formula  space group  method  result
monoclinic Mo2SiO8  C2, #5  ML-DFT-r2SCAN  optical dielectric constant calculated with r2SCAN 4.07
triclinic TeS  P1, #1  ML-DFT-HSE06  electronic part of the relative permittivity (εel) 10.5
monoclinic BaSr11Fe8O24  Cm, #8  ML-DFT-HSE06  electronic part of the relative permittivity (εel) 4.04
RaSi2O2N2  P21  ML-DFT-HSE06  electronic part of the relative permittivity (εel) 3.44
Cu3SiSe3  R-3  ML-DFT-HSE06  electronic part of the relative permittivity (εel) 8.1
monoclinic GaSbO2Sr2  C2/c, #15  ML-r2SCAN+U and PBEsol+U  electronic part of the relative permittivity (εel) 6.76
Ce2H4Se  R-3m  ML-HSE06, on the structure from r2SCAN  ε∞ (HSE06) 6.04
hexagonal S5I2O18  P-6m2, #187  ML-DFT-HSE06  electronic part of the relative permittivity (εel) 2.97
orthorhombic Ti2Tl2AsPO4  I212121, #24  ML-DFT-HSE06  electronic part of the relative permittivity (εel) 9.1
trigonal Sr2AgF7  P-3, #147  ML-DFT-HSE06  electronic part of the relative permittivity (εel) 2.77
CsTlCaO3  C2/c  ML-DFT-r2SCAN  optical dielectric constant calculated with r2SCAN 4.02
rhombohedral V6MoSe14  R3, #146  ML-DFT-r2SCAN  optical dielectric constant calculated with r2SCAN 17.6
monoclinic NaP3  P21/c, #14  ML-DFT-HSE06  electronic part of the relative permittivity (εel) 6.20
rhombohedral Bi2SnS4  R-3m, #166  ML-r2SCAN and r2SCAN+rVV10  electronic part of the relative permittivity (εel) 14.6
rhombohedral CaFe3O5  R-3, #148  ML-HSE06, on the structure from r2SCAN+U  electronic part of the relative permittivity (εel) 5.39
triclinic Ca2(SeO3)F2  P1, #1  ML-DFT-HSE06  electronic part of the relative permittivity (εel) 2.66
orthorhombic Fr2AgSb  Cmcm, #63  ML-DFT-HSE06  electronic part of the relative permittivity (εel) 6.67
monoclinic Si24O47  P2, #3  ML-DFT-HSE06  electronic part of the relative permittivity (εel) 2.22
KSr2Cd2Sb3  Pnma  ML-r2SCAN and r2SCAN+rVV10  electronic part of the relative permittivity (εel) 10.7
monoclinic Eu2O3  P21/c, #14  ML-r2SCAN and r2SCAN+rVV10  electronic part of the relative permittivity (εel) 4.89
Mn3Nb6O11  P-3m1  ML-HSE06, on the structure from r2SCAN+U  electronic part of the relative permittivity (εel) 6.66
cubic Ca3Sc2Si3O12  Ia-3d, #230  ML-r2SCAN and HSE06  electronic part of the relative permittivity (εel) 3.15
hexagonal RbYO2  P63/mmc, #194  ML-DFT-r2SCAN  optical dielectric constant calculated with r2SCAN 3.47
trigonal Cr2ZrO8  P-3m1, #164  ML-DFT-r2SCAN  optical dielectric constant calculated with r2SCAN 4.28
orthorhombic ordered Mg0.5Zn0.5Se  Pmn21, #31  ML-r2SCANh  electronic part of the relative permittivity (εel) 5.01
Ga4SbAs2P  P-1  ML-HSE06, on the structure from r2SCAN+rVV10  ε∞ (HSE06) 11.5
monoclinic CaTa2V2O11  Cm, #8  ML-DFT-HSE06  electronic part of the relative permittivity (εel) 3.93
orthorhombic Ba(OH)2  Pnma, #62  ML-DFT-r2SCAN  electronic part of the relative permittivity (εel) 2.90
monoclinic K6La2VP3O16  P21/m, #11  ML-DFT-HSE06  electronic part of the relative permittivity (εel) 2.70
Tl3Sn3MoO3F12  R3  ML-DFT-HSE06  electronic part of the relative permittivity (εel) 2.99
Zn32S31  Pnma  ML-DFT-HSE06  electronic part of the relative permittivity (εel) 5.37
monoclinic Al2Te2S  C2/m, #12  ML-DFT-HSE06  electronic part of the relative permittivity (εel) 5.78